ML estimates for real and hypothetical materials:

Compound & Functional & Specific interface energy γ_i [J/m²] \\
\hline
BeAu on CdS(0001) & ML-r²SCAN & -0.07 \\